Surrogate-model predictions for possibly hypothetical materials (not simulated directly):

tetragonal As$_{16}$Be$_8$SiSn$_7$ (I-4, tetragonal), (123) surface by ML-r²SCAN => surface energy σ 0.90 J/m²
cubic AuLi$_2$Sb (F-43m, cubic), (111) surface by ML-r²SCAN => surface energy σ 0.44 J/m²
monoclinic Ag$_2$Te$_4$Tl$_2$U (C2/m, monoclinic), (40-1) surface by ML-r2SCAN+rVV10 => surface energy σ 0.40 J/m²
tetragonal F$_{20}$O$_4$SiTe$_4$ (I-4, tetragonal), (130) surface by ML-r2SCAN+rVV10 => surface energy σ 0.12 J/m²
orthorhombic Na$_2$SiTe$_3$ (Pnnm, orthorhombic), (001) surface by ML-r²SCAN => surface energy σ 0.17 J/m²
cubic AsNiTe (P2$_1$3, cubic), (110) surface by ML-r²SCAN => surface energy σ 0.66 J/m²
tetragonal BiNiSb (P4bm, tetragonal), (110) surface by ML-r²SCAN => surface energy σ 0.52 J/m²
orthorhombic AlF$_4$K (Cmcm, orthorhombic), (001) surface by ML-r²SCAN => surface energy σ 0.46 J/m²
cubic Ga$_2$KP$_2$Pb$_2$Th$_2$ (F-43m, cubic), (110) surface by ML-r2SCAN+rVV10 => surface energy σ 0.77 J/m²
CsCl-type DyZn, (110) surface by ML-r²SCAN => surface energy σ 1.17 J/m²
Ba2Te5 (C2/m), (10-1) surface by ML-r²SCAN => surface energy σ 0.23 J/m²
cubic C$_3$La$_2$ (I-43d, cubic), (310) surface by ML-r²SCAN => surface energy σ 0.92 J/m²
triclinic Ge$_2$Li$_6$Nb$_5$O$_{11}$ (P-1, triclinic), (10-2) surface by ML-r²SCAN => surface energy σ 0.97 J/m²
Cu4Be (I4/m), (312) surface by ML-r²SCAN => surface energy σ 1.83 J/m²
orthorhombic ClF$_3$Ge (Cmc2$_1$, orthorhombic), (112) surface by ML-r2SCAN+rVV10 => surface energy σ 0.10 J/m²
tetragonal FeLa$_2$NPd (P4/mmm, tetragonal), (113) surface by ML-r²SCAN => surface energy σ 1.16 J/m²
rhombohedral O$_{12}$Pb$_6$Po (R3, rhombohedral), (01-12) surface by ML-r²SCAN => surface energy σ 0.45 J/m²
CsAs3O8 (P-3), (10-10) surface by ML-r²SCAN => surface energy σ 0.53 J/m²
triclinic Al$_4$SbZr$_3$ (P-1, triclinic), (100) surface by ML-r²SCAN => surface energy σ 1.33 J/m²
monoclinic F$_{11}$O$_5$ReTe$_2$Xe (P2$_1$/c, monoclinic), (11-2) surface by ML-r2SCAN+rVV10 => surface energy σ 0.19 J/m²
hexagonal CuDyN (P6$_3$mc, hexagonal), (0001) surface by ML-r²SCAN => surface energy σ 1.65 J/m²
TiMo9As8 (P4/m), (121) surface by ML-PBEsol => surface energy σ 1.50 J/m²
monoclinic As$_3$SeTa$_4$ (Pm, monoclinic), (012) surface by ML-r2SCAN+rVV10 => surface energy σ 1.51 J/m²
tetragonal AgTe$_2$Tl (I-42d, tetragonal), (100) surface by ML-r2SCAN+rVV10 => surface energy σ 0.35 J/m²